ML estimates for possibly hypothetical materials (not calculations):

Hg₀.₁₈₇₅Zn₀.₈₁₂₅S₀.₃₇₅Te₀.₆₂₅/InₓAl₁₋ₓP (x = 0.1875) heterojunction grown on GaP(001) by ML-HSE06 + spin-orbit coupling (remark: this method failed a lab check) → CBM of In₀.₁₈₇₅Al₀.₈₁₂₅P relative to Hg₀.₁₈₇₅Zn₀.₈₁₂₅S₀.₃₇₅Te₀.₆₂₅ -0.11 eV
InₓAl₁₋ₓAs (x = 0.875)/CdS₁₋ₓTeₓ (x = 0.1875) heterojunction grown on InP(001) by ML-HSE06 + spin-orbit coupling (remark: this method failed a lab check) → CBM of CdS₀.₈₁₂₅Te₀.₁₈₇₅ relative to In₀.₈₇₅Al₀.₁₂₅As 0.07 eV
In₀.₂₅Ga₀.₇₅As₀.₀₆₂₅Sb₀.₉₃₇₅/ZnₓCd₁₋ₓS (x = 0.4375) heterojunction grown on GaAs(110) by ML-HSE06 + spin-orbit coupling (remark: this method failed a lab check) → CBM of Zn₀.₄₃₇₅Cd₀.₅₆₂₅S relative to In₀.₂₅Ga₀.₇₅As₀.₀₆₂₅Sb₀.₉₃₇₅ 0.01 eV
MgS₁₋ₓTeₓ (x = 0.6875)/ZnₓMg₁₋ₓTe (x = 0.1875) heterojunction grown on InSb(110) by ML-HSE06 + spin-orbit coupling (remark: this method failed a lab check) → CBM of Zn₀.₁₈₇₅Mg₀.₈₁₂₅Te relative to MgS₀.₃₁₂₅Te₀.₆₈₇₅ 0.38 eV
In0.6875Al0.125Ga0.1875P/In0.9375Al0.0625P on GaSb(110) by ML-HSE06 + spin-orbit coupling (remark: this method failed a lab check) → CBM of In₀.₉₃₇₅Al₀.₀₆₂₅P relative to In₀.₆₈₇₅Al₀.₁₂₅Ga₀.₁₈₇₅P 0.00 eV
MgSe/ZnSe₁₋ₓTeₓ (x = 0.25) heterojunction grown on Hg₀.₁₂₅Cd₀.₈₇₅S(001) by ML-HSE06 + spin-orbit coupling (remark: this method failed a lab check) → CBM of ZnSe₀.₇₅Te₀.₂₅ relative to MgSe -0.39 eV
In0.4375Ga0.5625P0.875Sb0.125/GaAs on GaAs(001) by ML-HSE06 + spin-orbit coupling (remark: this method failed a lab check) → CBM of GaAs relative to In₀.₄₃₇₅Ga₀.₅₆₂₅P₀.₈₇₅Sb₀.₁₂₅ -0.11 eV
InₓGa₁₋ₓAs (x = 0.1875)/GaAs₁₋ₓPₓ (x = 0.1875) heterojunction grown on InP(001) by ML-HSE06 + spin-orbit coupling (remark: this method failed a lab check) → CBM of GaAs₀.₈₁₂₅P₀.₁₈₇₅ relative to In₀.₁₈₇₅Ga₀.₈₁₂₅As 0.23 eV
InₓGa₁₋ₓAs (x = 0.3125)/In₀.₄₃₇₅Al₀.₄₃₇₅Ga₀.₁₂₅As heterojunction grown on GaAs(001) by ML-HSE06 + spin-orbit coupling (remark: this method failed a lab check) → CBM of In₀.₄₃₇₅Al₀.₄₃₇₅Ga₀.₁₂₅As relative to In₀.₃₁₂₅Ga₀.₆₈₇₅As 0.36 eV
AlAs/AlAs₁₋ₓPₓ (x = 0.9375) heterojunction grown on AlAs₀.₄₃₇₅P₀.₅₆₂₅(001) by ML-HSE06 + spin-orbit coupling (remark: this method failed a lab check) → CBM of AlAs₀.₀₆₂₅P₀.₉₃₇₅ relative to AlAs -0.26 eV
InₓGa₁₋ₓAs (x = 0.6875)/GaAs₁₋ₓSbₓ (x = 0.125) heterojunction grown on InP(110) by ML-HSE06 + spin-orbit coupling (remark: this method failed a lab check) → CBM of GaAs₀.₈₇₅Sb₀.₁₂₅ relative to In₀.₆₈₇₅Ga₀.₃₁₂₅As 0.10 eV
In₀.₁₈₇₅Al₀.₆₂₅Ga₀.₁₈₇₅As/In₀.₅₆₂₅Al₀.₄₃₇₅As₀.₄₃₇₅Sb₀.₅₆₂₅ heterojunction grown on InP(110) by ML-HSE06 + spin-orbit coupling (remark: this method failed a lab check) → CBM of In₀.₅₆₂₅Al₀.₄₃₇₅As₀.₄₃₇₅Sb₀.₅₆₂₅ relative to In₀.₁₈₇₅Al₀.₆₂₅Ga₀.₁₈₇₅As 0.03 eV
InAs₀.₁₂₅P₀.₅₆₂₅Sb₀.₃₁₂₅/In₀.₁₈₇₅Al₀.₁₂₅Ga₀.₆₈₇₅Sb heterojunction grown on InAs(001) by ML-HSE06 + spin-orbit coupling (remark: this method failed a lab check) → CBM of In₀.₁₈₇₅Al₀.₁₂₅Ga₀.₆₈₇₅Sb relative to InAs₀.₁₂₅P₀.₅₆₂₅Sb₀.₃₁₂₅ 0.60 eV
Al₀.₅Ga₀.₅As₀.₄₃₇₅P₀.₅₆₂₅/Si₁₋ₓGeₓ (x = 0.21875) heterojunction grown on Ge(110) by ML-HSE06 + spin-orbit coupling (remark: this method failed a lab check) → CBM of Si₀.₇₈₁₂₅Ge₀.₂₁₈₇₅ relative to Al₀.₅Ga₀.₅As₀.₄₃₇₅P₀.₅₆₂₅ -0.44 eV
In0.4375Ga0.5625As/Si0.8125Ge0.1875 on GaAs(001) by ML-HSE06 + spin-orbit coupling (remark: this method failed a lab check) → CBM of Si₀.₈₁₂₅Ge₀.₁₈₇₅ relative to In₀.₄₃₇₅Ga₀.₅₆₂₅As -0.15 eV
In0.4375Ga0.5625As0.75P0.25/In0.4375Al0.5625As0.625P0.375 on In0.55Ga0.45As(001) by ML-HSE06 + spin-orbit coupling (remark: this method failed a lab check) → CBM of In₀.₄₃₇₅Al₀.₅₆₂₅As₀.₆₂₅P₀.₃₇₅ relative to In₀.₄₃₇₅Ga₀.₅₆₂₅As₀.₇₅P₀.₂₅ 0.62 eV
In0.4375Ga0.5625As0.5Sb0.5/CdSe on GaSb(110) by ML-HSE06 + spin-orbit coupling (remark: this method failed a lab check) → CBM of CdSe relative to In₀.₄₃₇₅Ga₀.₅₆₂₅As₀.₅Sb₀.₅ -0.07 eV
In₀.₄₃₇₅Ga₀.₅₆₂₅As₀.₃₇₅Sb₀.₆₂₅/In₀.₆₈₇₅Ga₀.₃₁₂₅As₀.₆₈₇₅P₀.₃₁₂₅ heterojunction grown on GaAs(001) by ML-HSE06 + spin-orbit coupling (remark: this method failed a lab check) → CBM of In₀.₆₈₇₅Ga₀.₃₁₂₅As₀.₆₈₇₅P₀.₃₁₂₅ relative to In₀.₄₃₇₅Ga₀.₅₆₂₅As₀.₃₇₅Sb₀.₆₂₅ -0.25 eV
In₀.₄₃₇₅Al₀.₅₆₂₅As₀.₄₃₇₅P₀.₅₆₂₅/InP heterojunction grown on AlSb(001) by ML-HSE06 + spin-orbit coupling (remark: this method failed a lab check) → CBM of InP relative to In₀.₄₃₇₅Al₀.₅₆₂₅As₀.₄₃₇₅P₀.₅₆₂₅ -0.33 eV
GaAs/Si₁₋ₓSnₓ (x = 0.09375) heterojunction grown on Ge(110) by ML-HSE06 + spin-orbit coupling (remark: this method failed a lab check) → CBM of Si₀.₉₀₆₂₅Sn₀.₀₉₃₇₅ relative to GaAs -0.32 eV
InAs₁₋ₓPₓ (x = 0.25)/InP heterojunction grown on Ge(110) by ML-HSE06 + spin-orbit coupling (remark: this method failed a lab check) → CBM of InP relative to InAs₀.₇₅P₀.₂₅ 0.34 eV
In₀.₅Ga₀.₅As₀.₅₆₂₅P₀.₄₃₇₅/GaAs₁₋ₓPₓ (x = 0.5) heterojunction grown on InP(001) by ML-HSE06 + spin-orbit coupling (remark: this method failed a lab check) → CBM of GaAs₀.₅P₀.₅ relative to In₀.₅Ga₀.₅As₀.₅₆₂₅P₀.₄₃₇₅ 0.23 eV
In₀.₂₅Ga₀.₇₅As₀.₆₈₇₅Sb₀.₃₁₂₅/GaAs₁₋ₓSbₓ (x = 0.875) heterojunction grown on GaSb(001) by ML-HSE06 + spin-orbit coupling (remark: this method failed a lab check) → CBM of GaAs₀.₁₂₅Sb₀.₈₇₅ relative to In₀.₂₅Ga₀.₇₅As₀.₆₈₇₅Sb₀.₃₁₂₅ 0.48 eV
ZnₓCd₁₋ₓS (x = 0.6875)/GaAs₀.₇₅P₀.₁₂₅Sb₀.₁₂₅ heterojunction grown on GaAs(001) by ML-HSE06 + spin-orbit coupling (remark: this method failed a lab check) → CBM of GaAs₀.₇₅P₀.₁₂₅Sb₀.₁₂₅ relative to Zn₀.₆₈₇₅Cd₀.₃₁₂₅S 0.13 eV